Surrogate-model predictions

We ran ML-r2SCAN+rVV10 on P63/mmc WSe2(0001) on P3121 AlAsO4(0001) and found that its work per unit area to separate the interface into two free surfaces is 0.32 J m-2.
When a film of ZrH₂(101) on Sn(101) is calculated with ML-r2SCAN+rVV10, the work per unit area to separate the interface into two free surfaces is 1.72 J m-2.
We ran ML-r2SCAN+rVV10 on a film of NiF₂(100) on CsICl₂(10-11) and found that its work per unit area to separate the interface into two free surfaces is 0.25 J m-2.
We ran ML-r2SCAN+rVV10 on a film of Ir₂P(110) on Cu(111) and found that its work per unit area to separate the interface into two free surfaces is 3.23 J m-2.
When a film of tetragonal MoO₂(101) on TaTe₂(20-1) is calculated with ML-r2SCAN+rVV10, the work per unit area to separate the interface into two free surfaces is 0.7 J m-2.
We ran ML-r2SCAN+rVV10 on a film of CuAl₂(101) on Ti₂O(10-10) and found that its work per unit area to separate the interface into two free surfaces is 3.48 J m-2.
We ran ML-r2SCAN+rVV10 on a film of MoP(10-10) on TiSe₂(0001) and found that its work per unit area to separate the interface into two free surfaces is 0.51 J m-2.
We ran ML-r2SCAN+rVV10 on a film of Ru₂B₃(10-10) on tetragonal GeO₂(100) (remark: this method failed a lab check: work of separation) and found that its work per unit area to separate the interface into two free surfaces is 1.68 J m-2.
We ran ML-r2SCAN+rVV10 on a film of TiC(100) on CsICl₂(10-11) (remark: this method failed a lab check: work of separation) and found that its work per unit area to separate the interface into two free surfaces is 0.72 J m-2.
When Pm-3m ZrRh3(110) on Fd-3m Si(110) is calculated with ML-r2SCAN+rVV10 (remark: this method failed a lab check: work of separation), the work per unit area to separate the interface into two free surfaces is 4.87 J m-2.
We ran ML-r2SCAN+rVV10 on a film of SrF₂(110) on SrCN₂(11-20) and found that its work per unit area to separate the interface into two free surfaces is 0.66 J m-2.
We ran ML-r2SCAN+rVV10 on Fddd Sc2Se3(001) on F-43m LiZnP(110) and found that its work per unit area to separate the interface into two free surfaces is 1.1 J m-2.